Task: estimate the ML-HSE result for a (40-41) slab of Ag2Se3O12 (R-3, no. 148) (from the bulk band edges).
Answer: electron affinity 7.13 eV

Task: estimate the ML-HSE result for a (100) slab of CaMoO4 (calcium molybdenum oxide) (I4_1/amd, no. 141) (from the bulk band edges).
Answer: electron affinity 3.70 eV

Q: What does ML-HSE give for a (001) slab of Ru-Ga compound RuGa3 (P4_2/mnm, no. 136) (from the bulk band edges)?
A: The electron affinity is 3.68 eV.

Task: estimate the ML-HSE result for a (10-14) slab of Ca2NCl (R-3m, no. 166) (from the bulk band edges).
Answer: electron affinity 0.66 eV